# Machine-learning estimates

amorphous In54Zn17Sb3Te26 by ML-r2SCAN+rVV10 (remark: a learned potential made the glass) => formation energy -0.12 eV/atom
Ca6Zn3Fe2CoO12 [Cm] by ML-r2SCAN and r2SCAN+rVV10 => ε_inf 4.39